# Properties predicted by machine learning for real and hypothetical materials (not first-principles results)

melt-quenched amorphous Sr-Si-Mg-O (cation ratio Sr:Si:Mg = 55:40:5) by an ML model of a learned potential -> density 3.7 g/cm³
LaZr3N5 in C2/m, No. 12, Tb at the La position by ML-r2SCAN with HSE06 band edges (remark: further charges may be stable; 4f levels left out) -> transition level above valence band (+1/0) 0.0 eV
MnAs2O6 in P2_1, No. 4 by ML-r²SCAN -> bulk modulus 47 GPa
Rb3NpBr6 in P2_1/c, No. 14 by ML-r2SCAN+U -> predicted band gap 2.9 eV
interface of Cd0.5625Mg0.4375Se0.6875Te0.3125 with AlAsSb (Sb fraction 0.5), strained to AlAs0.375Sb0.625 (110) by ML-HSE06 with spin–orbit coupling (remark: this method failed a lab check) -> hole barrier from the first layer into the second -0.8 eV
O-terminated diamond (100) contacted by Lu5Si3 by ML-r2SCAN with HSE06 band edges (remark: this method failed a lab check) -> electron barrier 3.4 eV
SbY(AsO4)2 in P-3m1, No. 164 by ML-r2SCAN+U -> hole mass 4 m_e
Ba2CoN in I4/mcm, No. 140 by ML-r²SCAN -> shear modulus 18 GPa